crystal; theory; remark; estimated Tauc gap [eV]
amorphous (SrO)0.87(Al2O3)0.13; ML-r²SCAN with HSE06's shift; "a learned potential made the glass; this method failed a lab check"; 4.2
amorphous As29Ta3Se68; ML-r²SCAN with HSE06's shift; "a learned potential made the glass; this method failed a lab check"; 1.5
amorphous In70P30 oxynitride with 48% N; ML-r²SCAN with HSE06's shift; "a learned potential made the glass; this method failed a lab check"; 2.4
amorphous Zr72Si22Y6 oxynitride with 26% N; ML-r²SCAN with HSE06's shift; "a learned potential made the glass; this method failed a lab check"; 3.7